# Output of a DFT surrogate for known or invented materials (not simulated directly)

With ML-r²SCAN and HSE06, we obtain for tetragonal Cu2 Se8 Sr1 V2 (I-42d, no. 122) a high-frequency relative permittivity of 8.7.